Surrogate-model predictions

Formula; Space group; Case; Method; Result
rutile SnO₂; -; Fe-Nb pair (Fe_Sn–Nb_Sn); ML-HSE06 hybrid DFT; binding energy (positive if they attract) (Fermi level at the valence band's top) -0.38 eV
orthorhombic Si₂N₂O; Cmc2₁, No. 36; I-K pair (I_O–K_Si); estimated HSE06 hybrid DFT; binding energy (positive if they attract) (I_O(+1) + K_Si(+1) → I_O–K_Si(+2)) 2.76 eV
ZnTe; -; interstitial P diffusion, q = +1; ML-predicted HSE06 hybrid DFT; migration barrier 0.6 eV
GaN; -; Ca-Sc pair (Ca_Ga–Sc_Ga); ML-HSE06 hybrid DFT; binding energy (positive if they attract) (Fermi level at mid-gap) 0 eV
AlN; -; Mn-P pair (Mn_Al–P_N); surrogate HSE06 hybrid DFT; binding energy (positive if they attract) (Mn_Al(+1) + P_N(+1) → Mn_Al–P_N(+2)) 1.18 eV
2H-WS₂; P6₃/mmc, No. 194; Nb-Re pair (Nb_W–Re_W); ML-predicted HSE06 hybrid DFT; binding energy (positive if they attract) (Nb_W(-1) + Re_W(+1) → Nb_W–Re_W(0)) 0.43 eV
rhombohedral LaAlO₃; -; In-N pair (In_Al–N_O); estimated HSE06 hybrid DFT; binding energy (positive if they attract) (In_Al(0) + N_O(+4) → In_Al–N_O(+4)) 0.13 eV
diamond (C); -; Bi-P pair (Bi_C–P_C); ML-HSE06 hybrid DFT; binding energy (positive if they attract) (Bi_C(-1) + P_C(+1) → Bi_C–P_C(0)) 0.49 eV